Estimates, from a fitted model

Columns: ML-estimated highest zone-centre phonon frequency [meV]; ML-estimated shear modulus [GPa]; ML-estimated bulk modulus B [GPa]
KZnI3 | 24.6 6.0 12.5
gadolinium aluminum fluoride (Gd2Al2F) | 44.5 48.3 77
cesium gallium oxide (CsGaO2) | 91.0 29.7 69
Dy4Si2Se3O7 | 104 56 118
Re2Hg2O7 | 93.0 57 146
praseodymium ruthenium oxide (Pr6RuO11) | 80.7 61 142
gallium indium vanadium sulfide (Ga0.96In0.04V4S8) | 55.4 44.8 110
rubidium aluminum hydride (RbAlH4) (Fm-3m) | 226 6.4 10.2
CuS2Br | 49.6 13.2 29.2
NdTeCl | 26.3 29.9 61
CoPS4 | 74.9 19.4 30.0
F2 | 137 3.52 4.01
Na2Al2NiS4Se | 61.7 16.1 35.0
scandium palladium iodide (Sc7PdI12) | 31.8 12.2 23.1
SmAl8Si0.34Au4.66 | 44.0 52 119
Na0.8Li0.2YbCuWO6 | 109 56 117